MgBeS$_2$ (R3c)
functional: ML-r2SCAN and r2SCAN+rVV10
static dielectric constant: 7

Sc4PdBi2 (I4/mcm), neutral Pd vacancy, Pd-rich
functional: ML-DFT-r2SCAN
formation energy: 2.8 eV